{"formula": "LaTiO3", "sg": "Pm-3m", "xc": "ML-r²SCAN", "estimated energy band gap [eV]": 0.00}
{"formula": "Y4FeSb2S10", "sg": "Pbcm", "xc": "ML-HSE06", "estimated energy band gap [eV]": 1.63}